formula; symmetry; case; functional; remark; (0/−) charge transition level above the VBM [eV]
Rb3GePSe7; P-1; Si_Se defect; ML-r2SCAN+rVV10 with HSE06 band edges; further charges may be stable; 1.7
Ho2Cu3ScO6; P63/mcm; Sc_Cu defect; ML-HSE; "further charges may be stable; 4f levels left out"; 3.0
Ba2MgC6O6N6; R-3; K_Mg defect; ML-r2SCAN with HSE06 band edges; further charges may be stable; 1.3
Ga2TeS2; I41md; As_Te defect; ML-HSE; further charges may be stable; 1.0
delta-strontium metasilicate; -; Pm_Sr defect; ML-r2SCAN with HSE06 band edges; "further charges may be stable; 4f levels left out"; 6.0
La3YO6; Ia-3; Al_La defect; ML-r2SCAN with HSE06 band edges; further charges may be stable; 4.4
Ag2SiSe3; Cc; Va_Se defect; ML-r2SCAN+rVV10 with HSE06 band edges; further charges may be stable; 1.4
GeS; Pnma; Hf on Ge's site; ML-r2SCAN+rVV10 with HSE06 band edges; further charges may be stable; 1.5
V2Ni2GaSb; I-42d; Sn_Sb defect; ML-r2SCAN with HSE06 band edges; further charges may be stable; 0.0
Ba2ZnSbP; P21/m; Ni_Zn defect; ML-HSE; further charges may be stable; 0.5
InCuPbS3; Cmcm; Cu on Pb's site; ML-HSE; further charges may be stable; 0.1
SrPrCuSe3; P-1; Sb on Se's site; ML-HSE; "further charges may be stable; 4f levels left out"; 0.8
InBO3; R-3c; N on O's site; ML-r2SCAN with HSE06 band edges; further charges may be stable; 2.9
AuPS4; P-1; Ge_P defect; ML-HSE; further charges may be stable; 0.7
Bi3TaO7; P-1; W on Ta's site; ML-DD-RSH-CAM; further charges may be stable; 3.5
gadolinium(III) oxide; Ia-3; Va_O defect; ML-DD-RSH-CAM; further charges may be stable; 6.1
Y2TiO5; Pnma; Nb_Ti defect; ML-HSE; further charges may be stable; 5.0
ordered GaAs0.25P0.75; P-43m; Au_Ga defect; ML-HSE; further charges may be stable; 0.5
MgGeO3; C2/c; Al on Mg's site; ML-r2SCAN with HSE06 band edges; further charges may be stable; 4.5
ordered Cs0.5K0.5Li2Sb; Pmm2; Fe_Li defect; ML-r2SCAN with HSE06 band edges; further charges may be stable; 1.4
Li8N2Te; I41md; Si_N defect; ML-r2SCAN with HSE06 band edges; further charges may be stable; 2.1
Zn3Te2Se; Cc; C_Te defect; ML-HSE; further charges may be stable; 0.3
Na2HgO2; I4/mmm; Hf_O defect; ML-r2SCAN with HSE06 band edges; further charges may be stable; 2.7
Na2YbErGe2O8; P21/c; Na_Ge defect; ML-DD-RSH-CAM; "further charges may be stable; 4f levels left out"; 3.7
zinc cyanamide; I-42d; Cr_Zn defect; ML-r2SCAN with HSE06 band edges; further charges may be stable; 3.9
ZnSb; Pbca; O on Sb's site; ML-HSE; further charges may be stable; 0.0
MgTa2O6; P42/mnm; Ti on Ta's site; ML-r2SCAN with HSE06 band edges; further charges may be stable; 0.7
germanium oxide; P3121; Al_Ge defect; ML-r²SCAN; further charges may be stable; 2.0
CuIn3P2Te2; P-4m2; Va_Cu defect; ML-DD-RSH-CAM; further charges may be stable; 0.0
Ni2H13C20N11; C2/c; Va_C defect; ML-r2SCAN+rVV10 with HSE06 band edges; further charges may be stable; 2.5
AgGaGeS4; I-4; N on S's site; ML-r2SCAN with HSE06 band edges; further charges may be stable; 1.1
ordered In0.5Al0.5P; P3m1; Be_Al defect; ML-DD-RSH-CAM; further charges may be stable; 0.1